Machine-learning estimates, not calculations

{"compound": "germanium", "system": "C_int in charge state -1", "method": "ML-predicted r2SCAN", "long-range migration barrier [eV]": 0.42}
{"compound": "monoclinic HfO2", "space_group": "P21/c", "system": "first-neighbour pair formed by Fe occupying one Hf site and the S_O substitutional defect", "method": "surrogate HSE06", "remark": "shallow levels aren't counted", "location of ε(+4/+3) above the valence band edge [eV]": 1.16}
{"compound": "β-Si3N4", "system": "complex of substitutional Fe on the Si site and Hf at a site normally held by Si at nearest-neighbour separation", "method": "surrogate HSE06", "fixed-charge binding energy for Fe_Si(0) + Hf_Si(0) → Fe_Si–Hf_Si(0) [eV]": 0.32}
{"compound": "wurtzite GaN", "system": "Se_N substitutional defect immediately neighbouring As on the Ga sublattice", "method": "estimated HSE06", "Fermi-level-dependent binding energy at mid-gap [eV]": -1.2}
{"compound": "zinc-blende GaAs", "system": "Cl_As-Mg_Ga complex", "method": "ML-estimated HSE06", "complex binding energy with E_F at mid-gap [eV]": 1.21}
{"compound": "argutite (GeO2)", "system": "complex of Te replacing an O atom and a Be atom at an interstitial site", "method": "ML-HSE06", "energy lowering upon pairing, Te_O(+4) + Be_i(+2) → Te_O–Be_i(+6) [eV]": -1.69}
{"compound": "hexagonal La2O3", "space_group": "P-3m1", "system": "C on O's site next to Sr on La's site", "method": "ML-HSE06", "fixed-charge binding energy for C_O(0) + Sr_La(-1) → C_O–Sr_La(-1) [eV]": 0.14}
{"compound": "h-BN", "space_group": "P63/mmc", "system": "complex of C on the N sublattice and the Zn-on-B substitution at nearest-neighbour separation", "method": "ML-HSE06", "remark": "shallow levels aren't counted", "transition level above valence band (+2/+1) [eV]": 0.64}
{"compound": "c-silicon", "system": "pair made of vanadium at an interstitial site and a substitutional C atom", "method": "ML-HSE06", "binding energy (positive if they attract) (C_Si(0) + vanadium_i(0) → C_Si–vanadium_i(0)) [eV]": 0.26}
{"compound": "fcc Ni", "system": "Lu on the Ni site paired with a Ni vacancy", "method": "ML-r2SCAN", "diffusion barrier [eV]": 1.52}
{"compound": "fluorite CaF2", "system": "vacancy-mediated Ge_Ca (V_Ca partner) [-2]", "method": "surrogate HSE06", "migration energy [eV]": 1.67}
{"compound": "SiO2", "space_group": "P3221", "system": "C_O + V_O complex carrying total charge +2, α-quartz", "method": "estimated r2SCAN", "diffusion barrier [eV]": 3.38}